Ag (001)/HfSi2 (101) interface by ML-r2SCAN+rVV10 → interfacial distance 1.79 Å
R-3m Bi4Se3(0001) on P4/nmm LaCuOS(101) by ML-r2SCAN+rVV10 → minimum interfacial distance 2.78 Å